Machine-learning estimates, not calculations

Formula & Theory & Remark & Result \\
\hline
TiAl$_{3}$(001) with a TiTe$_{2}$(0001) overlayer & ML-r2SCAN+rVV10 & - & interface separation energy 1.38 J/m² \\
AgBr(100) with a RbDyO$_{2}$(0001) overlayer & ML-r2SCAN+rVV10 & - & interface separation energy 0.4 J/m² \\
Pnma Ni2Si(001) on C2/m TaTe2(20-1) & ML-r2SCAN+rVV10 & - & interface separation energy 1.21 J/m² \\
RbSmO$_{2}$(0001) with a PtS(110) overlayer & ML-r2SCAN+rVV10 & - & interface separation energy 0.74 J/m² \\
La(111) on NiGe(210) (MnP structure) & ML-r2SCAN+rVV10 & this method has passed no lab check, and failed one on pairs that react & work of interfacial separation per unit area 2.95 J/m² \\
Im-3m Fe(100) on I4/mmm HfH2(101) & ML-r2SCAN+rVV10 & - & interface separation energy 3.73 J/m² \\
Cmcm ZrSi2(010) on P63/mmc Ru(0001) & ML-r2SCAN+rVV10 & - & interface separation energy 5.16 J/m² \\
VNi$_{3}$(101) with a Co$_{2}$MnGa(100) overlayer & ML-r2SCAN+rVV10 & - & interface separation energy 5.39 J/m² \\
Sm$_{2}$O$_{2}$S(0001) with a Sr(0001) overlayer & ML-r2SCAN+rVV10 & this method failed a lab check: work of separation & interface separation energy 1.17 J/m² \\
Sr$_{2}$NBr(0001) with a CaMg$_{2}$Sb$_{2}$(0001) overlayer & ML-r2SCAN+rVV10 & - & interface separation energy 0.36 J/m² \\
tetragonal BaTiO$_{3}$(110) with a LaLuO$_{3}$(100) overlayer & ML-r2SCAN+rVV10 & - & interface separation energy 2.65 J/m² \\
BiOCl(001) with a CuS(0001) overlayer & ML-r2SCAN+rVV10 & this method failed a lab check: work of separation & interface separation energy 0.41 J/m² \\
Cmcm SrSn(001) on Pm-3m TbHg(100) & ML-r2SCAN+rVV10 & - & interface separation energy 1.66 J/m² \\
Cu$_{3}$Au(100) with a CaAg(001) overlayer & ML-r2SCAN+rVV10 & - & interface separation energy 2.28 J/m² \\
cubic GeTe(111) with a HfS$_{2}$(0001) overlayer & ML-r2SCAN+rVV10 & - & interface separation energy 0.28 J/m² \\
C2221 Y3TaO7(110) on R-3m Bi2Te3(0001) & ML-r2SCAN+rVV10 & - & interface separation energy 0.36 J/m² \\
Cmcm BaPd(010) on Cmcm SrSn(001) & ML-r2SCAN+rVV10 & - & interface separation energy 0.87 J/m² \\
Pd(110) with an In(001) overlayer & ML-r2SCAN+rVV10 & - & interface separation energy 3.6 J/m² \\
YGe(111) with a FeCo(110) overlayer & ML-r2SCAN+rVV10 & - & interface separation energy 2.72 J/m² \\
Sc$_{2}$S$_{3}$(001) with a SnF$_{3}$(100) overlayer & ML-r2SCAN+rVV10 & - & interface separation energy 0.7 J/m² \\
LaRh(001) with a SrSn(010) overlayer & ML-r2SCAN+rVV10 & - & interface separation energy 1.1 J/m² \\
MoB(001) with a TiRu(110) overlayer & ML-r2SCAN+rVV10 & - & interface separation energy 5.32 J/m² \\
RbSmO$_{2}$(0001) with a VP(10$\bar{1}$0) overlayer & ML-r2SCAN+rVV10 & this method failed a lab check: work of separation & interface separation energy 0.39 J/m² \\
Ag(111) with a PrB$_{6}$(111) overlayer & ML-r2SCAN+rVV10 & - & interface separation energy 1.59 J/m² \\
SrTiO$_{3}$(100) with a HgI$_{2}$(001) overlayer & ML-r2SCAN+rVV10 & - & interface separation energy 0.4 J/m² \\
Pm-3m VIr3(111) on F-43m GaP(110) & ML-r2SCAN+rVV10 & this method failed a lab check: work of separation & interface separation energy 2.89 J/m² \\
Fm-3m YSb(100) on P63mc CdS(11-20) & ML-r2SCAN+rVV10 & this method failed a lab check: work of separation & interface separation energy 0.62 J/m² \\
perovskite CaSnO$_{3}$(001) with a RuSb$_{2}$(110) overlayer & ML-r2SCAN+rVV10 & - & interface separation energy 0.84 J/m² \\
LaBr$_{3}$(10$\bar{1}$0) with an AlB2-type YSi$_{2}$(10$\bar{1}$1) overlayer & ML-r2SCAN+rVV10 & this method failed a lab check: work of separation & interface separation energy 0.34 J/m² \\
LaFeO$_{3}$(100) with a MgPd(110) overlayer & ML-r2SCAN+rVV10 & this method failed a lab check: work of separation & interface separation energy 1.75 J/m² \\
Pt$_{2}$Si(100) with a Ti$_{3}$AlC(100) overlayer & ML-r2SCAN+rVV10 & - & interface separation energy 3.46 J/m² \\
hexagonal CdSe(10$\bar{1}$0) with an YH$_{2}$(111) overlayer & ML-r2SCAN+rVV10 & this method failed a lab check: work of separation & interface separation energy 0.94 J/m² \\